| Formula | Symmetry | Case | Theory | Remark | Ionization potential (IP) [eV] |
|---|---|---|---|---|---|
| Mg(CN)2 | I-4 | (100) surface | ML-DFT (r2SCAN) | - | 7.35 |
| FrLu$_{2}$CuS$_{4}$ (francium lutetium copper sulfide) | Cmcm | (151) facet | ML-DFT (r2SCAN) | - | 4.07 |
| C$_{10}$H$_{8}$F$_{5}$O$_{4}$Re | P$\bar{1}$ | (101) facet | ML-r2SCAN+rVV10 | - | 5.68 |
| Ge$_{2}$SN$_{2}$ | Imm2 | (010) facet | ML-r2SCAN+rVV10 | - | 6.42 |
| FeLiI$_{3}$ (iron lithium iodide) | R$\bar{3}$ | (01$\bar{1}$2) facet | ML-r2SCAN+U | - | 6.10 |
| GdCdB$_{5}$O$_{10}$ | P2$_{1}$/c | (11$\bar{1}$) facet | ML-DFT (r2SCAN) | - | 6.66 |
| K$_{2}$AgAuH$_{6}$ (potassium silver gold hydride) | I4/mmm | (105) facet | ML-DFT (r2SCAN) | - | 4.56 |
| praseodymium cobaltate (PrCoO$_{3}$) | Cmcm | (110) facet | ML-r2SCAN+U | 4f levels left out | 4.66 |
| AlSBr | Pca21 | (010) surface | ML-r2SCAN+rVV10 | - | 7.42 |
| Na$_{2}$SnTeS$_{2}$ | Cmc2$_{1}$ | (310) facet | ML-DFT (r2SCAN) | - | 5.28 |
| TlAcGeS$_{4}$ | P2$_{1}$/m | (10$\bar{1}$) facet | ML-r2SCAN+rVV10 | - | 5.42 |
| KAg$_{2}$TlAt$_{4}$ | R$\bar{3}$m | (0001) facet | ML-r2SCAN+rVV10 | - | 4.88 |
| KNa$_{3}$As$_{4}$O$_{12}$·4H$_{2}$O | Imm2 | (010) facet | ML-r2SCAN+rVV10 | - | 7.06 |
| K2MgSnTe4 | I-42m | (100) surface | ML-DFT (r2SCAN) | - | 5.75 |
| molybdenum(VI) sulfide (MoS$_{3}$) | P6$_{3}$/m | (10$\bar{1}$0) facet | ML-r2SCAN+U+rVV10 | - | 5.54 |
| VHg$_{3}$I$_{2}$Cl$_{4}$ | Cmc2$_{1}$ | (130) facet | ML-DFT (r2SCAN) | - | 6.05 |
| ErCo(CN)$_{6}$ | P6$_{3}$/mmc | (11$\bar{2}$1) facet | ML-r2SCAN+rVV10 | 4f levels left out | 6.22 |
| Tl$_{2}$SiTe$_{4}$ | Pnma | (102) facet | ML-r2SCAN+rVV10 | - | 4.79 |
| SrMgN$_{2}$ (strontium magnesium nitride) | C2/m | (31$\bar{1}$) facet | ML-DFT (r2SCAN) | - | 2.72 |
| Zn$_{2}$VN$_{3}$ (zinc vanadium nitride) | Cmc2$_{1}$ | (100) facet | ML-DFT (r2SCAN) | - | 5.55 |
| SrZn(SeO3)2 | P21/c | (100) surface | ML-DFT (r2SCAN) | - | 6.67 |
| Cs$_{3}$Mg$_{2}$Cl$_{7}$ (cesium magnesium chloride) | I4/mmm | (101) facet | ML-r2SCAN+rVV10 | - | 6.45 |
| Ga$_{2}$SbAs | P2$_{1}$2$_{1}$2$_{1}$ | (100) facet | ML-r2SCAN+rVV10 | - | 4.95 |
| LaCuO2 | Cmcm | (111) surface | ML-r2SCAN+U | - | 4.13 |
| lithium zinc phosphide (LiZnP) | F$\bar{4}$3m | (110) facet | ML-r2SCAN+rVV10 | - | 4.20 |
| Cs$_{4}$Rb$_{2}$Mg$_{3}$Zr$_{3}$Mo$_{12}$O$_{48}$ | C2/m | (100) facet | ML-r2SCAN+rVV10 | - | 6.59 |
| PoSiO$_{4}$ | Cmcm | (110) facet | ML-DFT (r2SCAN) | - | 6.95 |
| SrCrTiO$_{6}$ (strontium chromium titanium oxide) | P$\bar{1}$ | (100) facet | ML-DFT (r2SCAN) | - | 7.51 |
| FeBi$_{2}$O$_{4}$ (iron bismuth oxide) | P4$_{2}$/mbc | (110) facet | ML-DFT (r2SCAN) | - | 3.52 |
| Sr$_{4}$Fe$_{2}$Au$_{4}$S$_{5}$O$_{8}$ | Ima2 | (010) facet | ML-DFT (r2SCAN) | - | 5.23 |
| AlSi$_{3}$N$_{5}$ | Cmc2$_{1}$ | (010) facet | ML-DFT (r2SCAN) | - | 5.99 |
| CaAl$_{2}$Si$_{6}$O$_{16}$ | P1 | (11$\bar{1}$) facet | ML-DFT (PBEsol) | - | 6.75 |